ML-DFT (r2SCAN) predicts that tetragonal Au4Co4In(111) surface in I4/mmm has a surface energy per unit area of 1.13 J/m².

ML-DFT (r2SCAN) predicts that trigonal Ni2Ga2Ge in P-3m1 has an E_form of -0.29 eV/atom.

ML-r²SCAN+U predicts that orthorhombic Mg3CoO4 in Cmmm has a hole effective mass of 4.8 m_e.

ML-DFT (r2SCAN) predicts that cubic TaCoAl3 in P-43m has a bulk modulus of 161 GPa.